Estimates, from a fitted model

# ML-estimated shear modulus [GPa]; ML-estimated enthalpy of formation ΔH_f [eV/at.]
SrAg2PtO4: 28.2, -1.11
Ce2Ti2Te7: 21.5, -1.19
Pnma Mn3C2: 128, -0.11
CsBaF3: 16.1, -3.64
LaMo2: 32.0, 0.10
KHoSi2Ru2C: 48.3, -0.49
CsS10: 6.2, -0.28
Sr3O4: 43.1, -2.72
Sr0.95Y0.05: 5.6, 0.00
MgSn0.75Si0.25O3: 86, -2.60
ZnNi2Cl6: 12.7, -1.16
P21/m CsPW2O8: 33.2, -2.32
Hf0.9Y0.1O1.971: 93, -3.86
TmCo2B2: 105, -0.58
Mn(FeB)2: 125, -0.33
Mg2Si0.7426Ge0.0474Sn0.2Sb0.01: 44.0, -0.25
Al2Cu2Fe5O16Si3: 62, -2.31
Rb11Ca2Br15: 7.2, -2.10
Ba3MnRuO7: 49.8, -2.46
CaDy2: 14.9, -0.02
Hf3Si: 75, -0.60
Zr3PbB: 67, -0.57
Co6.32W0.704B0.8N0.176: 96, -0.07
Pm-3m Al0.8Co6.32W0.616Mn0.264: 90, -0.09
Si0.95In0.05: 49.7, 0.01
Ta4C2.5192N0.1608: 166, -0.71
GaBMo: 131, -0.36
Mo5SiP2: 118, -0.49
Y4AlN3: 85, -1.58
Ga2Re3Sb7P2: 61, -0.11
Er2Ni2Pb: 34.6, -0.54
MoFe3: 105, 0.02